LiNa3O2 (Ibam)
functional: ML-r2SCAN meta-GGA
single-crystal elastic constant C11: 101 GPa

Mg6GaBi3 (Pbam)
functional: ML-r2SCAN+rVV10
square root of the mean-square Fermi velocity: 5.8 ×10⁵ m/s

Y3TaO7 (P-1), neutral Ta vacancy, Ta-rich
functional: ML-r2SCAN meta-GGA
total moment difference (final − initial): 1.1 μB

TiP2O6F2 (P-3m1)
functional: ML-r2SCAN+rVV10 shifted to the HSE06 gap
real part of the refractive index for E ∥ c at 589 nm: 1.7

ZrCS2O2 (P-1)
functional: ML-r2SCAN meta-GGA
hole polaron effective mass: 2.8 m₀

Im-3m W(100) on Pnma GdGaO3(110)
functional: ML-r2SCAN+rVV10 with HSE06 band edges
remark: this method failed a lab check; 4f levels left out
E_F − E_v at the interface: 3.9 eV

YGaP2 (Pna21)
functional: ML-r2SCAN meta-GGA
cohesive energy per atom: 4.3 eV/atom

MnTe2S4 (C2/m)
functional: ML-HSE06, on the structure from r2SCAN+rVV10, of the electrons alone, at long wavelengths
refr. index: 3.3